compound & symmetry & functional & reflectance (633 nm) [%] \\
\hline
CeRh$_{2}$ & Fm$\bar{3}$m & ML-DFT-r2SCAN & 63 \\
Y$_{4}$Mg$_{17}$Zr$_{3}$Ir$_{6}$ & P4mm & ML-DFT-r2SCAN & 59 \\
Y$_{4}$In$_{12}$Ge & Im$\bar{3}$m & ML-DFT-r2SCAN & 71 \\
Hf$_{5}$AgGe$_{3}$ & P6$_{3}$/mcm & ML-DFT-r2SCAN & 49 \\
WRh$_{5}$Pt$_{2}$ & I4/mmm & ML-DFT-r2SCAN & 74 \\
YZr$_{2}$Al$_{3}$ & P4/mmm & ML-DFT-r2SCAN & 55 \\
Zr$_{3}$CdGa$_{2}$Cu$_{2}$Pd$_{2}$Au$_{5}$ & P$\bar{3}$m1 & ML-DFT-r2SCAN & 50 \\
LaMg$_{4}$Sc$_{2}$In$_{8}$Pt$_{9}$ & C2 & ML-DFT-r2SCAN & 59 \\
TiZrMo$_{4}$ & F$\bar{4}$3m & ML-DFT-r2SCAN & 65 \\
Sc5TiMg4 & P4/mmm & ML-DFT-r2SCAN & 55 \\
PbFePa$_{2}$O$_{8}$ & Immm & ML-DFT-r2SCAN & 18 \\
Rh$_{8}$Au & I4/mmm & ML-DFT-r2SCAN & 81 \\
Nb$_{5}$Sn$_{3}$As & P$\bar{6}$m2 & ML-DFT-r2SCAN & 52 \\
Ti$_{2}$Zn$_{2}$W$_{3}$ & R$\bar{3}$m & ML-DFT-r2SCAN & 57 \\
MnRuIn$_{2}$ & Cmcm & ML-DFT-r2SCAN & 52 \\
BaAu$_{4}$Al$_{8}$Ge & P4mm & ML-DFT-r2SCAN & 40 \\